Estimates, from a fitted model

Columns: ML-estimated volume per atom [Å³]; ML-estimated bulk modulus [GPa]; ML-estimated heat of formation [eV/atom]
Ba₃RhCoO₆ (R-3c, #167) | 15.31 109 -2.22
Rb₂LiAl₃F₁₂ | 12.86 55 -3.70
SrZnAs₂O₇ | 13.35 71 -2.00
Pd₅CdSi | 15.20 164 -0.51
Sr₄GaB₁₀H₇O₂₄ | 9.86 59 -2.48
NaCrH6Pb2OF3 | 12.19 32.4 -1.12
HoSSn | 24.1 68 -1.52
Pb₀.₇₇Sr₁.₂₃MnWO₆ | 13.31 124 -2.41
Na₀.₀₁Rb₀.₉₉Pr₂Ag₃Se₅ | 26.5 44.2 -1.27
K₂NiBiF₇ | 15.59 54 -2.59
Rb₃Mn₃P₄O₁₆ | 14.11 48.5 -2.47
Cs₂LaCl₅ | 34.6 17.3 -2.56
C₄H₈K₂O₂Sn | 12.52 12.3 -0.49
GdAs₃O₉ | 13.53 80 -1.99
NaLiP2H2O7 | 10.81 36.1 -2.22
Sr₃Si₆Rh₈ | 16.70 143 -0.91
Sc₅.₉₅In₀.₀₅S₅ | 18.43 98 -1.96
K₅AlTe₄ | 38.5 16.0 -1.15
CaH10C4I3NO | 15.22 12.1 -0.45
TaZn | 15.83 166 -0.10
CsF₆Ta | 18.03 12.6 -3.43
Gd₂NF₃ | 13.93 120 -3.55
Ni₂P₃H₃PbO₉ | 11.43 63 -1.71
Ca₅O₄Cl₂ | 17.07 75 -3.21